Estimates for ideal, clean interfaces

## P63/mmc NiAs(10-11) on P63/mcm Y5Si3(10-10)
estimated r²SCAN+rVV10 results
work of separation: 3.3 J/m²

## Pnma Cr3C(010) on an I41/amd ScVO4(101) substrate
estimated r²SCAN+rVV10 results
remark: this method failed a lab check: work of separation
work of separation: 2.3 J/m²

## Fm-3m ErAs(100) on a Cmcm ZrSi2(010) substrate
estimated r²SCAN+rVV10 results
work of separation: 2.1 J/m²

## R-3c Al2O3(11-23) on a Fd-3m Si(110) substrate
estimated r²SCAN+rVV10 results
work of separation: 1.2 J/m²

## Pm-3m LaSn3(110) on Fm-3m Li2Se(110)
estimated r²SCAN+rVV10 results
remark: this method failed a lab check: work of separation
work of separation: 0.6 J/m²

## R-3m RbHoS2(11-20) on a Pmc21 AlGaN2(010) [wurtzite (10-10)] substrate
estimated r²SCAN+rVV10 results
work of separation: 0.9 J/m²

## Pm-3n V3Si(100) on a P63/m Nb3Se4(10-10) substrate
estimated r²SCAN+rVV10 results
work of separation: 2.2 J/m²

## R32 Ni3Se2(10-11) on a Pnma GeS(100) substrate
estimated r²SCAN+rVV10 results
remark: this method failed a lab check: work of separation
work of separation: 0.5 J/m²

## Pnnm CuSe2(001) on an I-42d CuAlS2(101) substrate
estimated r²SCAN+rVV10 results
remark: this method failed a lab check: work of separation
work of separation: 0.6 J/m²

## Pnma PdSi(101) on Pn-3m Ag2O(100)
estimated r²SCAN+rVV10 results
remark: this method failed a lab check: work of separation
work of separation: 2.2 J/m²

## Im-3m W(110) on a R-3m Bi2Te2S(0001) substrate
estimated r²SCAN+rVV10 results
remark: this method failed a lab check: work of separation
work of separation: 1.6 J/m²

## PdSi(111)–Ag(111) interface
estimated r²SCAN+rVV10 results
remark: this method has passed no lab check, and failed one on pairs that react
work of separation: 2.1 J/m²